However they are worded, all statements below give machine-learned estimates of the named method's results, not calculations or measurements. Some random noise has been added.

Within the ML-estimated HSE06 approximation, the pairing energy (energy released on pairing) for neutral pair from neutral constituents for a N–Li defect pair (NSi–LiSi) in zinc-blende SiGe (F-43m, cubic, an ordered alloy) takes the value about 1.22 eV.
With ML-estimated r2SCAN, the separation energy per unit area (after relaxation, impurity kept on the side that minimizes the energy) for CuZn(110)/Zr-ended 211 MAX-type Zr2SnC(0001) with 1.2e15 H atoms per square centimetre between film and substrate (remark: not checked against measurements) is 1.57 J/m^2.
If ML-estimated r2SCAN is used for an extra Mo atom between lattice sites sitting between the Fe3Si film and the SiGe(110) surface (remark: an idealized interface), the resulting best-site segregation energy (interface minus semiconductor interior) is -2.30 eV.
Question: For the Sr/Si(110) interface with P at a site normally held by Si (remark: an idealized interface), what is the minimum segregation energy (interface minus semiconductor interior, at the most favourable site) in ML-estimated r2SCAN? Answer: -1.9 eV.
According to ML-estimated r2SCAN, the interface segregation energy for the TiPt3 (relaxed from COD 1539263)/Si(110) heterointerface hosting the Ti interstitial (remark: an idealized interface) equals about -1.89 eV.
Result for Ru(0001)/baryte-type BaSO4(100) with 9.1 atoms/nm² of O between film and substrate (remark: this method failed a lab check: a work of adhesion's change between two substrates), ML-estimated r2SCAN+rVV10 level, relaxed work of separation: about 0.5 J/m^2.
In the ML-estimated HSE06 description of a defect pair of a Zn-on-Ge substitution and a Mn-on-Si substitution in zincblende Si0.5Ge0.5 (an ordered alloy), the binding energy (positive if they attract) (between neutral defects) is 0.3 eV.
Based on ML-estimated HSE06, the E_b for neutral pair from neutral constituents (positive means attraction) for a copper–gold defect pair (Cu_i–Au_i) in diamond cubic elemental silicon is estimated at 0.9 eV.
Evaluating the bulk-to-interface segregation energy for substitutional Ga where Au meets Si(111) (remark: an idealized interface) with ML-estimated r2SCAN gives -1.3 eV.
Entry for the Nb_i defect at the HfSi (FeB type)/SiGe(110) interface (remark: an idealized interface): ML-estimated r2SCAN interface segregation energy (referenced to the dopant inside the semiconductor, negative if the best interface site attracts it) = about -2.7 eV.
Next is the copper–germanium complex (Cuᵢ–Ge_{Ga}) in beta-Ga₂O₃ (C2/m), where ML-estimated HSE06 puts the association energy (energy released on pairing) for neutral defects at about -0.1 eV.
For C occupying one Si site located at the Si(001)/amorphous Sc0.9Hf0.1O1.55 boundary (remark: an idealized interface; a learned potential made the glass), the ML-estimated r2SCAN interface segregation energy (lowest-energy interface site minus semiconductor bulk site) is -0.8 eV.
For a vacancy with one As and three Sn on neighbouring lattice sites in diamond-cubic germanium (No. 227) (remark: all defects neutral), we find the ML-estimated HSE06 total binding energy to be 3.2 eV.
Density functional theory with ML-estimated r2SCAN puts the segregation energy per dopant atom for the Pt interstitial located at the Si(110)/ScAl3 (Cu3Au type) boundary (remark: an idealized interface) at -2.5 eV.
Here the binding energy E$_b$ (neutral pair from neutral constituents, positive means attraction) for the H-Ag pair ($\mathrm{H_{Te}}$–$\mathrm{Ag_{Zn}}$) in zinc telluride is given by ML-estimated HSE06 as 1.45 eV.
